However they are worded, all statements below give machine-learned estimates of the named method's results, not calculations or measurements. Some random noise has been added.

The predicted total vacancy-dopant binding energy for the S2Zn2V complex in Ge (remark: all defects neutral), using ML-estimated HSE06 hybrid DFT, is about 6.1 eV.
As for the Li_Si–Al_Si complex in diamond cubic Si, the binding energy (positive if they attract) (between neutral defects) with ML-estimated HSE06 hybrid DFT comes out at 1.55 eV.
Checked the ML-estimated HSE06 hybrid DFT pairing energy (neutral pair from neutral constituents, positive = bound) for tantalum on a lattice site neighboring vanadium on a lattice site in α-germanium and got about 1.5 eV.
As for the Ru_Si–La_Si center in zincblende Si₀.₅Ge₀.₅ (ordered alloy structure), the E_bind for neutral defects (positive if bound) with ML-estimated HSE06 hybrid DFT comes out at about 1.04 eV.
As for the Ba_Si-Co_Ge complex in zinc-blende Si₀.₅Ge₀.₅ (F-43m, no. 216, an ordered alloy), the pair binding energy for neutral defects (> 0 is attractive) with ML-estimated HSE06 hybrid DFT comes out at 1.4 eV.
The entry for the Mo_i defect attached to the Mg3V complex in diamond cubic Si (Fd-3m) records the ML-estimated HSE06 hybrid DFT interstitial detachment energy (cost of moving the added interstitial far from the cluster, all species neutral) as 2.7 eV.
Estimated binding energy of the complex (neutral defects, isolated defects minus complex) for a Zn(i)-Ag(Si) pair in diamond cubic Si (ML-estimated HSE06 hybrid DFT): 1.5 eV.
The Eb for neutral pair from neutral constituents (energy cost of separating the pair) for interstitial N next to interstitial Ni in diamond cubic Si (Fd-3m), according to ML-estimated HSE06 hybrid DFT, is 1.8 eV.
ML-estimated HSE06 hybrid DFT | scandium on a lattice site complexed with interstitial copper in silicon-I | binding energy of the complex for neutral pair from neutral constituents (> 0 is attractive) | 2.8 eV
Checked the ML-estimated HSE06 hybrid DFT total cluster binding energy for a complex of one vacancy and three Te and one As on adjoining lattice sites in diamond-cubic Ge (Fd-3m) (remark: all defects neutral) and got 8.45 eV.
Q: What is the ML-estimated HSE06 hybrid DFT interstitial trapping energy for the hafnium interstitial trapped by a cluster of four S substituted next to a vacancy in diamond cubic Si (Fd-3m) (remark: all defects neutral)? A: 1.8 eV.
For the sequential binding energy (energy with which the preformed neutral cluster holds one further neutral interstitial) for diamond cubic Si (Fd-3m) containing the copper interstitial attached to the dopant-decorated vacancy C2V, the ML-estimated HSE06 hybrid DFT value is about 3.8 eV.
Our ML-estimated HSE06 hybrid DFT estimate of the association energy for neutral pair from neutral constituents (positive means attraction) for Mo on Ge's site next to N on Ge's site in diamond-cubic Ge (Fd-3m) is 2.3 eV.
For a substitutional Ta atom adjacent to a substitutional Al atom in diamond-cubic Ge, the binding energy (positive if bound) for neutral pair from neutral constituents expected from ML-estimated HSE06 hybrid DFT is about 1.0 eV.
Within ML-estimated HSE06 hybrid DFT, the association energy (> 0 is attractive) for neutral pair from neutral constituents for the (B_i–La_Ge) defect complex in α-germanium comes to about 2.5 eV.
Entry for a H–Re defect pair (Hᵢ–Re(Ge)) in zinc-blende SiGe (an ordered alloy): ML-estimated HSE06 hybrid DFT binding energy Eb (positive means attraction) for neutral defects = 2.3 eV.
ML-estimated HSE06 hybrid DFT predicts the association energy (energy cost of separating the pair) for neutral pair from neutral constituents for Te_Si-Fe_Si in Si-I to be 2.1 eV.
Next is diamond-cubic Ge (Fd-3m) containing an interstitial iron atom attached to a cluster of one As substituted next to a vacancy, where ML-estimated HSE06 hybrid DFT puts the trapping energy (energy released when the neutral cluster binds one more neutral interstitial) at 3.6 eV.
